Hg2CdZnTe4 (mercury cadmium zinc telluride) (I-42m, tetragonal) by ML-DFT-r2SCAN => maximum piezoelectric energy-harvesting figure of merit (FOM) 0.06 GPa